At the ML-r2SCAN+rVV10 level, ZrO₂–P₂O₅ glass (83.7 mol% ZrO₂, 16.3 mol% P₂O₅) (remark: a learned potential made the glass) shows a formation energy relative to the pure elements of -3.3 eV atom⁻¹. At the ML-r2SCAN+rVV10 level, B₂O₃-Al₂O₃-Sc₂O₃ glass (molar ratio 68:18:14) (remark: a learned potential made the glass) shows a formation energy relative to the pure elements of -2.8 eV atom⁻¹. According to ML-r2SCAN+rVV10, amorphous Si17Ge6Te54As23 (remark: a learned potential made the glass) has a formation energy relative to the pure elements of 0.0 eV atom⁻¹. At the ML-r2SCAN level, non-crystalline Cu₇₉La₁₄Zr₇ (remark: a learned potential made the glass) shows a formation energy relative to the pure elements of -0.1 eV atom⁻¹. At the ML-r2SCAN+rVV10 level, TiO₂–Nb₂O₅–SiO₂ glass (61.2 mol% TiO₂, 17.6 mol% Nb₂O₅, 21.2 mol% SiO₂) (remark: a learned potential made the glass) shows a formation energy relative to the pure elements of -3.1 eV atom⁻¹. At the ML-r2SCAN+rVV10 level, SnO₂-In₂O₃-Ga₂O₃ glass (molar ratio 73.4:17.1:9.5) (remark: a learned potential made the glass) shows a formation energy relative to the pure elements of -1.8 eV atom⁻¹. At the ML-r2SCAN+rVV10 level, Al₂O₃-TiO₂ glass (molar ratio 92.3:7.7) (remark: a learned potential made the glass) shows a formation energy relative to the pure elements of -3.2 eV atom⁻¹. At the ML-r2SCAN+rVV10 level, La₂O₃-TiO₂ glass (molar ratio 62.6:37.4) (remark: a learned potential made the glass) shows a formation energy relative to the pure elements of -3.7 eV atom⁻¹. According to ML-r2SCAN+rVV10, Ga₂O₃-La₂O₃ glass (molar ratio 55:45) (remark: a learned potential made the glass) has a formation energy relative to the pure elements of -2.8 eV atom⁻¹. According to ML-r2SCAN+rVV10, amorphous Al52P25Si23 oxide (remark: a learned potential made the glass) has a formation energy relative to the pure elements of -2.9 eV atom⁻¹. According to ML-r2SCAN+rVV10, Ta₂O₅-MgO glass (molar ratio 68.1:31.9) (remark: a learned potential made the glass) has a formation energy relative to the pure elements of -3.0 eV atom⁻¹. According to ML-r2SCAN+rVV10, As₅₂Ge₄₃Zn₅ glass (remark: a learned potential made the glass) has a formation energy relative to the pure elements of 0.0 eV atom⁻¹. At the ML-r2SCAN+rVV10 level, ZrO₂–Ta₂O₅–Al₂O₃ glass (66.7 mol% ZrO₂, 23.3 mol% Ta₂O₅, 10 mol% Al₂O₃) (remark: a learned potential made the glass) shows a formation energy relative to the pure elements of -3.4 eV atom⁻¹. At the ML-r2SCAN+rVV10 level, P₂O₅–La₂O₃ glass (50 mol% P₂O₅, 50 mol% La₂O₃) (remark: a learned potential made the glass) shows a formation energy relative to the pure elements of -3.2 eV atom⁻¹. According to ML-r2SCAN+rVV10, Ta₂O₅–SiO₂–Y₂O₃ glass (45 mol% Ta₂O₅, 47.3 mol% SiO₂, 7.6 mol% Y₂O₃) (remark: a learned potential made the glass) has a formation energy relative to the pure elements of -3.1 eV atom⁻¹. At the ML-r2SCAN+rVV10 level, Te₄₂As₂₉Si₂₉ glass (remark: a learned potential made the glass) shows a formation energy relative to the pure elements of 0.1 eV atom⁻¹.